Output of a DFT surrogate for real and hypothetical materials (not calculations).

When C10H9NIr3Cr in #2 is calculated with ML-HSE06 hybrid DFT, the estimated smallest direct gap is 1.96 eV.
When YCdPSe in P3m1 is calculated with ML-r2SCAN+rVV10, the estimated smallest direct gap is 2.22 eV.
We ran ML-HSE06 hybrid DFT on K3S6Sb2Sc in #147 and found that its estimated smallest direct gap is 2.86 eV.
When KNpRb2Se4 in #10 is calculated with ML-r2SCAN+rVV10, the estimated smallest direct gap is 0.55 eV.
When rhenium tribromide in #166 is calculated with ML-r2SCAN+rVV10, the estimated smallest direct gap is 1.08 eV.
When BaCaMoO5 in #14 is calculated with ML-r2SCAN meta-GGA, the estimated smallest direct gap is 3.00 eV.
When CaSnSe3 in P21/c is calculated with ML-r2SCAN+rVV10, the estimated smallest direct gap is 1.49 eV.
When F2FeMgO8Te2V in #1 is calculated with ML-HSE06 hybrid DFT, the estimated smallest direct gap is 3.45 eV.
We ran ML-r2SCAN meta-GGA on Al5LaO9 in #14 and found that its estimated smallest direct gap is 5.12 eV.
We ran ML-r2SCAN meta-GGA on As2MgZn2 in #73 and found that its estimated smallest direct gap is 0.70 eV.
We ran ML-HSE06 hybrid DFT on Ag2Sr(O2)2 in P21/c and found that its estimated smallest direct gap is 2.45 eV.
When Mo2O8Sn in #13 is calculated with ML-HSE06 hybrid DFT, the estimated smallest direct gap is 3.82 eV.